{"compound": "orthorhombic AgRhO3", "space_group": "#51", "system": "Rh diffusion via vacancies, path: the easiest", "method": "ML-r2SCAN on a learned potential's paths", "migration barrier [eV]": 2.01}
{"compound": "Ba2Ag2NiO2S2", "space_group": "I4/mmm", "system": "Ag migration by the vacancy mechanism, charge: 1, path: the easiest", "method": "ML-r2SCAN on a learned potential's paths", "migration barrier [eV]": 0.14}
{"compound": "cubic PtAsS", "space_group": "#198", "system": "S diffusion via vacancies, ion charge: -2, path: the easiest", "method": "ML-HSE06 on a learned potential's paths", "migration barrier [eV]": 2.13}
{"compound": "HgZn7Se8", "space_group": "F-43m", "system": "Zn migration by the interstitial mechanism, charge: 2, path: the easiest", "method": "ML-r2SCAN on a learned potential's paths", "migration barrier [eV]": 0.73}
{"compound": "LaSbO4", "space_group": "I41/amd", "system": "La migration by the interstitial mechanism, charge: 3, path: the easiest", "method": "ML-HSE06 on a learned potential's paths", "migration barrier [eV]": 0.75}
{"compound": "orthorhombic MgCoGeO4", "space_group": "#25", "system": "Co diffusion via vacancies, path: the easiest", "method": "ML-r2SCAN on a learned potential's paths", "migration barrier [eV]": 0.87}
{"compound": "orthorhombic SnSe", "space_group": "#62", "system": "Se diffusion via vacancies, ion charge: -2, path: the easiest", "method": "ML-r2SCAN+rVV10 on a learned potential's paths", "migration barrier [eV]": 0.65}
{"compound": "tetragonal Ni7ZnTi8O24", "space_group": "#107", "system": "Ni diffusion via vacancies, ion charge: 2, path: the easiest", "method": "ML-r2SCAN on a learned potential's paths", "migration barrier [eV]": 1.61}
{"compound": "BaCoGa2", "space_group": "Cmcm", "system": "Ba migration by the vacancy mechanism, path: the easiest", "method": "ML-r2SCAN on a learned potential's paths", "migration barrier [eV]": 0.67}
{"compound": "tetragonal Fe2NiPdN", "space_group": "#123", "system": "migration of the N interstitial, path: the easiest", "method": "ML-r2SCAN on a learned potential's paths", "migration barrier [eV]": 1.45}
{"compound": "orthorhombic Sr6Sn5C11", "space_group": "#71", "system": "C diffusion via vacancies, path: the easiest", "method": "ML-r2SCAN on a learned potential's paths", "migration barrier [eV]": 1.57}
{"compound": "monoclinic Cs2LiMgAsSe", "space_group": "#12", "system": "migration of the Mg interstitial, ion charge: 2, path: the easiest", "method": "ML-r2SCAN+rVV10 on a learned potential's paths", "migration barrier [eV]": 0.48}